* Y₇Zr₅AgPd₃ (space group P1̄, No. 2): ML-r2SCAN meta-GGA formation energy -0.29 eV/atom
* Li2ZnCSe3S (space group Pc): ML-HSE06 hybrid DFT formation energy -0.67 eV/atom
* ordered Ti₀.₅Hf₁.₅InO (space group P3m1, No. 156): ML-r2SCAN meta-GGA formation energy -1.44 eV/atom
* Ni₂GaZn₂ (space group R3̄m, No. 166): ML-r2SCAN meta-GGA formation energy -0.25 eV/atom
* LaHf₂Mg₃Pa₈Zn₆Ir₂₀ (space group P4/mbm, No. 127): ML-r2SCAN meta-GGA formation energy -0.75 eV/atom
* sodium orthoniobate (space group I4/mmm, No. 139): ML-r2SCAN meta-GGA formation energy -2.37 eV/atom
* RhSeCl (space group P2₁/c, No. 14): ML-r²SCAN+rVV10 formation energy -0.69 eV/atom
* MgIn₃Ni₂ (space group Cmmm, No. 65): ML-r2SCAN meta-GGA formation energy -0.11 eV/atom
* MgCu₄S₃ (space group Cmcm, No. 63): ML-r2SCAN meta-GGA formation energy -0.49 eV/atom
* Lu₇ScTa₈O₃₂ (space group C2, No. 5): ML-r2SCAN meta-GGA formation energy -3.53 eV/atom
* Cs4Sr3F10 (space group I4/mmm): ML-HSE06 hybrid DFT formation energy -3.41 eV/atom
* Y₆ZnCu₇Mo₇Pd₁₅ (space group P4/mmm, No. 123): ML-r2SCAN meta-GGA formation energy -0.38 eV/atom
* C₁₄H₃₈N₈NiBa₁₂ (space group P1̄, No. 2): ML-r²SCAN+rVV10 formation energy -0.48 eV/atom
* TiMg₃ (space group R3̄m, No. 166): ML-r2SCAN meta-GGA formation energy 0.07 eV/atom
* LiTl₃Fe₄I₁₆ (space group P2₁/m, No. 11): ML-r²SCAN+rVV10 formation energy -0.48 eV/atom
* ordered Cs₀.₅Li₀.₅GaTeS (space group C2/m, No. 12): ML-r²SCAN+rVV10 formation energy -0.97 eV/atom
* C₁₄H₁₀IN₃O₂ (space group P1̄, No. 2): ML-r²SCAN+rVV10 formation energy -0.02 eV/atom
* NiIr₂O₆ (space group C2/c, No. 15): ML-r²SCANh formation energy -0.84 eV/atom
* Y₂ScSn₂ (space group P4/mbm, No. 127): ML-r2SCAN meta-GGA formation energy -0.79 eV/atom
* Y₂₄Co₆Si₉C (space group Pm, No. 6): ML-GGA-PBEsol formation energy -0.52 eV/atom
* Ni₅GaIn (space group P4/mmm, No. 123): ML-r2SCAN meta-GGA formation energy -0.08 eV/atom
* VCd₃CuPd₂ (space group Amm2, No. 38): ML-r2SCAN meta-GGA formation energy -0.18 eV/atom
* CrNbO₅ (space group P1, No. 1): ML-r²SCAN+U formation energy -2.28 eV/atom
* Ba2YMnTe5 (space group Cmc21): ML-r²SCAN+rVV10 formation energy -1.52 eV/atom
* Ni₄HgSb₁₂ (space group Im3̄, No. 204): ML-r²SCAN+rVV10 formation energy -0.08 eV/atom
* Li₄Cu(C₆H₄O₃P)₄(OH)·3H₂O (space group P1, No. 1): ML-r²SCAN+D4 formation energy -0.69 eV/atom
* Na4VO4(OH) (space group Pnma): ML-r2SCAN meta-GGA formation energy -2.11 eV/atom
* calcium metaphosphate (space group Pnma, No. 62): ML-r2SCAN meta-GGA formation energy -2.68 eV/atom
* Ca₃Sn₉Te₅Se₇ (space group Pnma, No. 62): ML-r²SCAN+rVV10 formation energy -0.79 eV/atom
* Rb₈Tl₃Ta₂O₆F₉ (space group I4mm, No. 107): ML-r2SCAN meta-GGA formation energy -2.67 eV/atom
* Ag₉Cu₁₇Mg (space group Imm2, No. 44): ML-r2SCAN meta-GGA formation energy 0.07 eV/atom
* Cu₅Ir₅OsRuO₈ (space group P3, No. 143): ML-r2SCAN meta-GGA formation energy -0.49 eV/atom